Estimates, from a fitted model

For each compound: ML-estimated band gap E_g [eV]; ML-estimated thermal conductivity [W/mK]
K<sub>3</sub>Zr<sub>4</sub>Na<sub>2</sub>F<sub>23</sub> (potassium zirconium sodium fluoride), 8.41 1.48
BaScCuBr<sub>3</sub> (barium scandium copper bromide), 1.39 0.90
Na<sub>2</sub>Cl<sub>0.85</sub>I<sub>0.15</sub>, 3.08 17.7
Ca<sub>1.98</sub>Mg<sub>0.02</sub>Sb<sub>2</sub>O<sub>7</sub> [Fd-3m], 4.33 3.17
Bi2Ce2O7, 2.42 2.96
Na<sub>2</sub>PtSc<sub>2</sub>Se<sub>3</sub>Sn, 0.71 1.52
Li<sub>4</sub>SnO<sub>4</sub> (lithium tin oxide), 4.69 5.01
CuMnO<sub>3</sub> (copper manganese oxide), 1.26 4.83